Q: What does ML-r2SCAN+rVV10 give for SrSn(010)/SrTiO$_3$(110) (remark: this method failed a lab check)?
A: The work of separation is 1.01 J m⁻².